Compound & Symmetry & Case & Functional & Remark & Result \\
\hline
β-AlIn0.25Ga0.75O3/β-Al0.5In0.5GaO3 on β-Al0.75In0.25GaO3(001) & - & - & an ML model of a dielectric-dependent hybrid with spin–orbit coupling & this method failed a lab check & valence band step from β-Al₀.₅In₀.₅GaO₃ to β-AlIn₀.₂₅Ga₀.₇₅O₃ -0.37 eV \\
a-Nb₀.₉Ga₀.₁O₂.₄–germanium interface & - & - & ML-r²SCAN with hybrid band edges & a learned potential made the glass; this method failed a lab check & ΔE_c (Nb₀.₉Ga₀.₁O₂.₄ relative to Ge) 1.07 eV \\
monoclinic Cs₂Y₂NpS₆ & C2/m & Y vacancy, defect formation energy minimized over growth conditions & ML-r²SCAN+rVV10 with HSE06 band edges & further charges may be stable & formation energy with the Fermi level at midgap 2.60 eV \\
Nb₃Ni–a-HfO₂ interface & - & - & ML-r2SCAN & a learned potential made the glass & unrelaxed interfacial separation energy per unit area 2.97 J m⁻² \\
chromium(110) deposited on β-NaFeO2-structured lithium gallate (010) & - & - & ML-r²SCAN+rVV10 with HSE06 band edges & - & Schottky barrier height for electrons 0.96 eV \\
orthorhombic ScBi₃S₃O₁₅ & Fmm2 & - & ML-HSE06 & - & electronic dielectric constant 3.76 \\
orthorhombic ZrTi₂N₄ & Cmcm & - & ML-r²SCAN+rVV10 & - & enthalpy of formation -1.78 eV atom⁻¹ \\
SiO₂-Al₂O₃-Y₂O₃ glass (molar ratio 93.6:3.7:2.7) & - & - & ML-r2SCAN & a learned potential made the glass & static dielectric constant 4.41 \\
rhombohedral RbHoS₂ & R3̄m & - & ML-r2SCAN & - & ε(0) 11.2 \\
YSnTe & P4/nmm & - & ML-r2SCAN & - & B_0 61 GPa \\
CdMoWO6 & P-421m & interstitial Zr & ML-HSE06 & further charges may be stable & (1+/0) CTL above the VBM 1.88 eV \\
rhombohedral Cs₂Cu₃PdF₁₂ & R3̄m & - & ML-r²SCAN+U & - & enthalpy of formation -2.09 eV atom⁻¹ \\
monoclinic Ca₂InVO₆ & P2₁/c & - & ML-r2SCAN & - & electronic dielectric constant 5.63 \\
Y4Ti2CSe5S & Cmcm & - & ML-r2SCAN & - & free-carrier plasma frequency 1.60 eV \\
monoclinic Na₂PbO₂ & C2/c & - & ML-r2SCAN & - & electronic dielectric constant 4.10 \\
tetragonal NaCeF₄ & I4₁/amd & - & ML-r²SCAN+U & without LO-TO splitting & highest phonon wavenumber at q = 0 (without LO–TO splitting) 420 cm-1 \\